# Approximate values from a learned model for real and hypothetical materials (not simulated directly)

compound & symmetry & functional & reflectance (dip in reflectance) [%] \\
\hline
tetragonal ScTaGa & P4/nmm & ML-DFT-r2SCAN & 47 \\
orthorhombic Y3In2Ca3Al & Amm2 & ML-DFT-r2SCAN & 42 \\
cubic VTiCuIn & F-43m & ML-DFT-r2SCAN & 45 \\
tetragonal CaLaYHfCON2 & P4/nmm & ML-DFT-r2SCAN & 21 \\
MoAlSi & I4mm & ML-r²SCAN+rVV10 & 36 \\
monoclinic Ba2Ti3Nb3Sn5 & C2/m & ML-DFT-r2SCAN & 45 \\
orthorhombic Ca6Au5Sn & Immm & ML-DFT-r2SCAN & 32 \\
monoclinic La4HfAl15 & Pm & ML-DFT-r2SCAN & 59 \\
Ru4Cu & P-3m1 & ML-DFT-r2SCAN & 70 \\
cubic Pd3Sn7 & Im-3m & ML-DFT-r2SCAN & 66 \\
CuInSn & F-43m & ML-DFT-r2SCAN & 68 \\
La2Pd4Sb3P & P-4m2 & ML-DFT-r2SCAN & 42 \\
monoclinic Fe3Ir4Al & P2_1/c & ML-DFT-r2SCAN & 55 \\
orthorhombic Zn2RhBi2 & Ibam & ML-DFT-r2SCAN & 52 \\
orthorhombic CaPt5 & Cmcm & ML-DFT-r2SCAN & 59 \\
orthorhombic La3PdNi2 & Cmmm & ML-DFT-r2SCAN & 51 \\
tetragonal La2Pd4Ge3Hf & P-4m2 & ML-DFT-r2SCAN & 39 \\
SrCaCu2Si2 & P-3m1 & ML-DFT-r2SCAN & 50 \\
In2Pd & Fd-3m & ML-DFT-r2SCAN & 59 \\
monoclinic Ca2Hf6Mg2Ga16Pt9 & P2/c & ML-DFT-r2SCAN & 50 \\
tetragonal La5CaAl4 & P4/mmm & ML-DFT-r2SCAN & 56 \\
orthorhombic La2PdSi3 & Fmmm & ML-DFT-r2SCAN & 42 \\
tetragonal Ba2Pd4As3P & P-4m2 & ML-DFT-r2SCAN & 20 \\
rhombohedral ordered ZrS0.5Se0.5 & R3m & ML-DFT-r2SCAN & 39 \\